## CdHgTe2 in P-4m2, Te migration by the interstitial mechanism, path: the easiest
ML-r2SCAN+rVV10 on a learned potential's paths results
migration barrier: 0.12 eV